# Estimates from a network trained on simulations for materials that may not exist

ML-r2SCAN gives tetragonal Ca3Ge8LaRh6Zn2 (space group P-4m2) an intraband plasma frequency of 4.0 eV.
ML-r2SCAN gives monoclinic AuCu2Mg2 (space group Pm) a predicted band gap of 0.0 eV.
ML-r²SCAN+rVV10 gives monoclinic C14H21NO3 (space group P2_1) a hole effective mass mh* of 12 m₀.
ML-HSE06 with spin–orbit coupling predicts that CdS/In0.1875Al0.0625Ga0.75Sb on GaSb(001) (remark: this method failed a lab check) has a VBO (CdS − In0.1875Al0.0625Ga0.75Sb) of -1.8 eV.
ML-r²SCAN+rVV10 gives monoclinic CsFe3K2O6 (space group C2/m) a hole effective mass mh* of 7 m₀.
ML-r²SCAN+rVV10 with HSE06 band edges gives LiGaO2(010) with a CuZn(110) overlayer a Schottky barrier Φn of 1.7 eV.
ML-r²SCAN+rVV10 with HSE06 band edges predicts that I4/mcm Fe2B(101) on Fm-3m KCl(100) (remark: this method failed a lab check) has a Schottky barrier Φn of 2.2 eV.
ML-r2SCAN gives the In–Pd antisite pair in tetragonal InPd2Th2 (space group P4/mbm) (charge: 0) a defect formation energy E_form of a closely spaced antisite pair of 1.3 eV.
ML-r²SCAN+D3 gives amorphous As17Si6S55Te22 (remark: a learned potential made the glass) a ΔEf of -0.1 eV per atom.
ML-HSE06 on a learned potential's paths gives antimony vacancy migration in orthorhombic SbScV (space group Pnma) (ion charge: 2, path: the easiest) a migration barrier Em of 1.7 eV.
ML-HSE06 gives amorphous Al0.46Ga0.26Y0.24Ti0.04O1.52 (remark: a learned potential made the glass) a predicted Eg including tail states of 4.9 eV.
ML-r2SCAN predicts that Rh3Mo on amorphous ZrO2 (remark: a learned potential made the glass) has an unrelaxed W_sep of 2.0 J/m².
ML-r2SCAN gives hexagonal Cr6Ge6Mg (space group P6/mmm) a predicted band gap of 0.0 eV.
ML-r²SCAN+rVV10 gives CuRhP2Se6 (2L) (remark: this method failed a lab check) a separation work of 0.30 J/m².
ML-r²SCAN+rVV10 predicts that AlF3(10−10) with a Ca(001) overlayer (remark: this method failed a lab check) has a work of interfacial separation per unit area of 1.2 J/m².
ML-r2SCAN predicts that the dilute limit of Pt doping in fcc gold has an impurity solution energy relative to its pure element of 0.0 eV.
ML-r²SCAN+rVV10 gives amorphous P0.08Te0.92 (remark: a learned potential made the glass) an energy of formation of 0.2 eV per atom.
ML-r²SCAN+rVV10 gives amorphous Se55Ti38P7 oxide (remark: a learned potential made the glass) a Young's modulus (Y) of 54 GPa.
ML-r2SCAN gives a crystalline Tc electrode on a-Al2O3, with 7 O/nm² at the interface (remark: a learned potential made the glass) an unrelaxed W_sep of 1.6 J/m².
ML-r2SCAN predicts that a neutral nitrogen vacancy in rhombohedral LaMo3N4 (space group R-3m) (N-rich limit) has a defect formation energy of 1.4 eV.
ML-r2SCAN predicts that orthorhombic MgPt3 (space group Pnma) has an intraband plasma frequency of 3.8 eV.
ML-r²SCAN with hybrid band edges predicts that a-Al0.7Si0.3O1.65 on a Ge7Sn substrate (remark: a learned potential made the glass; this method failed a lab check) has a CBO (Al0.7Si0.3O1.65 relative to Ge7Sn) of 3.7 eV.
ML-r2SCAN predicts that Ca2Zn17 (space group P-3m1) has an electrical resistivity at 300 K of 16 μΩ cm.
ML-r2SCAN gives the (1 1 2) face of tetragonal As2MnMo2Nb (space group I-4) a r²SCAN adsorption energy of O of -1.8 eV.
ML-r²SCAN+rVV10 gives bilayer MnAsSe3 (remark: this method failed a lab check) a separation work of 0.29 J/m².
ML-r²SCAN+rVV10 with HSE06 band edges predicts that Pnma YScO3(110) with a Fm-3m NiSi2(110) overlayer (remark: this method failed a lab check) has a Schottky barrier Φn of 2.6 eV.
ML-r²SCAN with HSE06 band edges predicts that Zr on Y's site in Y3GaS6 (space group Cmc21) (remark: further charges may be stable) has a (0/-) CTL above the VBM of 2.6 eV.
ML-r2SCAN predicts that orthorhombic MgZr2 (space group Cmcm) has a formation energy per atom of 0.0 eV per atom.
ML-HSE06 with spin–orbit coupling predicts that the Ge0.875Sn0.125/Si0.625Ge0.25Sn0.125 interface (substrate: Si0.75Ge0.25(001)) (remark: this method failed a lab check) has a VBO (Ge0.875Sn0.125 − Si0.625Ge0.25Sn0.125) of 0.6 eV.
ML-r2SCAN gives monoclinic Au8Cu2Sc (space group C2/m) an intraband plasma frequency of 4.7 eV.
ML-r2SCAN gives monoclinic Al13Co15Sc4Zn2 (space group C2/m) a formation energy per atom of -0.4 eV per atom.
ML-r2SCAN predicts that rhombohedral lead titanate (space group R-3) has a hole effective mass mh* of 0.7 m₀.